Surrogate-model predictions

hexagonal La2O3 in P-3m1, Re_La-Te_O pair | estimated HSE06 | charge-conserving binding energy for Re_La(+1) + Te_O(0) → Re_La–Te_O(+1): 1.33 eV
alpha-Al2O3, Fe_Al-La_Al complex | ML-HSE06 | complex binding energy, Fe_Al(+2) + La_Al(+1) → Fe_Al–La_Al(+3): -0.14 eV
bixbyite In2O3 in Ia-3, complex of Li substituting for In and a H_i interstitial | ML-estimated HSE06 | neutral binding energy: 2.79 eV
wurtzite ZnO, C on Zn's site next to a vacancy of Zn | surrogate HSE06 | binding energy (positive if they attract) (C_Zn(+2) + v_Zn(0) → C_Zn–v_Zn(+2)): 1.44 eV
In0.5Ga0.5As, with In and Ga in alternate (001) planes (the real alloy is mostly random), titanium at a gallium site paired with zinc replacing a gallium atom | ML-HSE06 | association energy for Ti_Ga(+1) + Zn_Ga(-1) → Ti_Ga–Zn_Ga(0): 0.28 eV
zircon, ZrSiO4, interstitial Cr atom paired with substitutional S on the O site at nearest-neighbour distance | surrogate HSE06 | Fermi-level-dependent binding energy at the valence band's top: -2.88 eV
cubic diamond (C), Bi_C-N_C complex | surrogate HSE06 | energy lowering upon pairing, Bi_C(-1) + N_C(0) → Bi_C–N_C(-1): 2.61 eV
zinc-blende SiGe, K on Ge's site next to P on Ge's site, an ordered alloy | ML-predicted HSE06 | reaction energy gain for K_Ge(0) + P_Ge(+1) → K_Ge–P_Ge(+1): 0.66 eV